Machine-learning estimates, not calculations

## β-Si3N4, Ga_N-Ga_N complex
ML-predicted HSE06 results
remark: shallow levels aren't counted
CBM-referenced depth of ε(0/-1): 1.87 eV

## m-HfO2, single In atom replacing Hf in the first coordination shell of one O atom in an interstitial position
ML-estimated HSE06 results
remark: shallow levels aren't counted
depth of the +1/0 level below the CBM: 4.44 eV

## bixbyite In2O3, nearest-neighbour configuration of Ni at a site normally held by In and an extra Mn atom between lattice sites
ML-predicted HSE06 results
remark: shallow levels aren't counted
+2/+1 level below the conduction band minimum: 0.84 eV

## silicon, first-neighbour pair formed by a single Mg atom replacing Si and Be on the Si sublattice
ML-HSE06 results
remark: shallow levels aren't counted
distance of the -1/-2 level below the conduction band: 0.44 eV

## zircon, ZrSiO4, single Si vacancy adjacent to the Na-on-Zr substitution
surrogate HSE06 results
remark: shallow levels aren't counted
E_C − ε(-3/-4): 3.15 eV

## hexagonal GaN, B_Ga-O_i pair
ML-HSE06 results
remark: shallow levels aren't counted
transition level below conduction band (+2/+1): 3.03 eV

## 2H-WSe2, P on Se's site next to Te on Se's site
estimated HSE06 results
remark: shallow levels aren't counted
energy of the 0/-1 transition below the conduction band bottom: 1.28 eV

## InGaZnO4 (P2/m), Ag_In-F_O pair, an ordered alloy
surrogate HSE06 results
remark: shallow levels aren't counted
E_C − ε(0/-1): 1.92 eV